According to ML-r2SCAN+rVV10 with HSE06 band edges, Cu3Au(111) on MgO(110) (rock salt structure) has an n-SBH of 3.26 eV.
At the ML-r2SCAN+rVV10 with HSE06 band edges level, Ir(111) on an In2O3(11−20) (corundum structure) substrate shows an n-SBH of -0.07 eV.